ML-r2SCAN+rVV10 with HSE06 band edges predicts that Se on I's site in Ba3S4I2 (C2/c) (remark: further charges may be stable) has a charge-state transition level (0/1−) referenced to the VBM of 0.81 eV. ML-DFT-r2SCAN predicts that Zn4SeO3 (No. 215) (remark: without LO-TO splitting) has a highest phonon wavenumber at q = 0 (without LO–TO splitting) of 468 cm^-1. ML-r2SCAN+rVV10 gives amorphous boron indium zirconium oxynitride (B0.51In0.25Zr0.24O0.711N0.606) (remark: a learned potential made the glass) a modulus of elasticity in tension of 99 GPa. ML-DFT-r2SCAN predicts that CoMnAs2 (No. 166) has a bulk modulus K of 103 GPa.